* TiAl2 on Cd2SeTe(110): ML-r2SCAN interfacial energy σ 0.93 J m-2
* ScPt on SiGe(110): ML-r2SCAN interfacial energy σ 0.46 J m-2
* Au<sub>2</sub>Ga deposited on Cd<sub>2</sub>SeTe (110): ML-r2SCAN interfacial energy σ 0.38 J m-2
* HfMo<sub>2</sub> deposited on Si (111), with Al segregation: ML-r2SCAN interfacial energy σ 0.17 J m-2
* Pt3Pb on H-terminated diamond(110): ML-r2SCAN interfacial energy σ -0.10 J m-2
* ScIn<sub>3</sub> deposited on GaN (0001): ML-r2SCAN interfacial energy σ 0.41 J m-2
* NbPd<sub>3</sub> deposited on Ga<sub>2</sub>AsP (001): ML-r2SCAN interfacial energy σ 0.56 J m-2
* LaRh<sub>3</sub> deposited on ZnS (110): ML-r2SCAN interfacial energy σ -0.61 J m-2
* Nb2Se3 on BAs(001): ML-r2SCAN interfacial energy σ 0.89 J m-2
* Zr<sub>5</sub>Ge<sub>3</sub> deposited on Si (100), with Sb segregation: ML-r2SCAN interfacial energy σ 0.65 J m-2
* PdCoO<sub>2</sub> deposited on Si (110): ML-r2SCAN interfacial energy σ -5.12 J m-2
* Zr<sub>5</sub>Ge<sub>3</sub> deposited on GaAs (100): ML-r2SCAN interfacial energy σ 0.12 J m-2